Surrogate-model predictions

surrogate r2SCAN+rVV10 gives titanium ditelluride (0001) (P-3m1)/Bi2Te2S(0001) (R-3m) (remark: this method failed a lab check: work of separation) a work of separation per unit area of 0.2 J m⁻².
surrogate r2SCAN+rVV10 gives V6C5(0001) (P3112)/Nb5N6(0001) (P63/mcm) a work of separation per unit area of 2.8 J m⁻².
surrogate r2SCAN+rVV10 predicts that Im-3m Mo(111) on P63/mmc WSe2(0001) (remark: this method failed a lab check: work of separation) has a work of separation per unit area of 1.1 J m⁻².
surrogate r2SCAN+rVV10 predicts that calcium dialuminate (110) (C2/c)/yttrium niobate (010) (C2/c) has a work of separation per unit area of 1.5 J m⁻².
surrogate r2SCAN+rVV10 gives Ir4Si5(100) (P21/m)/Pd2B(110) (Pnnm) a work of separation per unit area of 2.5 J m⁻².
surrogate r2SCAN+rVV10 predicts that iron(110) (Im-3m)/NbAu2(11-20) (P6/mmm) has a work of separation per unit area of 4.7 J m⁻².
surrogate r2SCAN+rVV10 predicts that P63/mmc Zr(0001) on I-42d CuInSe2(101) (remark: this method failed a lab check: work of separation) has a work of separation per unit area of 2.9 J m⁻².
surrogate r2SCAN+rVV10 predicts that magnesium(0001) (P63/mmc)/palladium monosilicide (011) (Pnma) has a work of separation per unit area of 1.9 J m⁻².